Learned estimates of DFT results for real and hypothetical materials

ML-r2SCAN with HSE06 band edges run on Y2In on AlGaN2(10-10) (remark: this method failed a lab check) finished: n-type Schottky barrier height = 1.82 eV
ML-r2SCAN run on SrPt2Si2 [I4/mmm], (001)-oriented surface finished: vacuum work function = 1.83 eV